Estimates, from a fitted model

For each compound: ML-estimated transverse speed of sound [km s⁻¹]; ML-estimated bulk modulus [gigapascals]; ML-estimated θ_D [K]; ML-estimated melting point T_m [K]; ML-estimated mean atomic volume [Å^3]
Ti2AlC0.32N0.68 | 5.4 165 719 2316 13.20
GeSe3O8 | 2.4 33.2 314 794 13.92
potassium zinc copper antimonide (K8Zn13.58Cu4.42Sb28) | 1.9 36.7 204 851 28.5
SrFe1.41Co0.59As2 | 2.4 64 266 1505 18.99
thulium iron phosphide (TmFeP) | 2.9 125 349 1929 16.28
strontium magnesium nitride (Sr2MgN2) | 3.0 70 353 1474 19.21
BCoF10N | 1.8 14.0 238 338 12.90
barium nickel tin antimonide (Ba0.42Ni4Sn9.08Sb2.92) | 2.3 86 259 978 22.2
DyCoSbP6 | 3.6 103 444 1316 17.67
Ca3I2O2 | 2.2 33.7 236 1471 24.0
Ag2MgNaNbO5 | 2.8 108 365 1316 12.38
Ba5Ga4Bi5 intermetallic | 1.7 34.3 154 1122 34.9
iron molybdenum carbide (Fe2Mo2C3) (C2/m, monoclinic) | 4.1 272 570 1895 10.00
CaEr2Se4 | 2.1 59 226 1815 26.7
EuPd2Ga20 intermetallic | 2.2 75 273 722 18.30
Ag2Se0.99S0.01 (P2_12_12_1, orthorhombic) | 1.3 69 163 1135 20.0
rhodium yttrium oxide (RhYO3) | 3.4 195 472 2025 11.33
Cu2Tl0.03Ge0.97S3 | 2.6 75 319 1059 18.66
Ni0.8Pd0.2 intermetallic | 2.8 183 399 1624 11.76
ZrAu0.7Al1.3 intermetallic | 3.0 133 357 1770 17.98
cerium phosphide (Ce5P2) | 2.1 45.9 207 1517 27.2
GeSi2Ti3 | 4.3 142 589 2008 15.24
manganese iron cobalt phosphide (Mn2Fe1.3Co0.7P2) | 3.6 146 477 1416 11.74
HfPt2 intermetallic | 2.0 209 243 2415 16.83
CdTiNi2Sb2 | 2.5 99 299 1230 18.49